# Learned estimates of DFT results for materials that may not exist

Task: estimate the ML-r²SCAN+rVV10 with HSE06 band edges result for monolayer arsenene on a ZrTe₂ electrode (remark: this method failed a lab check).
Answer: electron barrier height 1.35 eV

Q: What does ML-r²SCAN+rVV10 with HSE06 band edges give for monolayer PtS2 on Mg(0001) (remark: this method failed a lab check)?
A: The electron barrier height is 1.24 eV.

Task: estimate the ML-r²SCAN+rVV10 with HSE06 band edges result for monolayer ZrSe₂ on a Ni(100) electrode (remark: this method failed a lab check).
Answer: electron barrier height 0.32 eV

Task: estimate the ML-r²SCAN+rVV10 with HSE06 band edges result for monolayer Bi₂Te₃ on a Zn(0001) electrode (remark: this method failed a lab check).
Answer: electron barrier height -0.67 eV

Task: estimate the ML-r²SCAN+rVV10 with HSE06 band edges result for monolayer GaTe on a TiTe₂ electrode (remark: this method failed a lab check).
Answer: electron barrier height 1.33 eV

Q: What does ML-r²SCAN+rVV10 with HSE06 band edges give for monolayer ZrSe2 on Re(10-10) (remark: this method failed a lab check)?
A: The electron barrier height is 0.43 eV.

Task: estimate the ML-r²SCAN+rVV10 with HSE06 band edges result for monolayer ZrSe₃ on an Au(110) electrode (remark: this method failed a lab check).
Answer: electron barrier height 0.31 eV

Task: estimate the ML-r²SCAN+rVV10 with HSE06 band edges result for monolayer SnSe₂ on a TiN(100) electrode (remark: this method failed a lab check).
Answer: electron barrier height 0.01 eV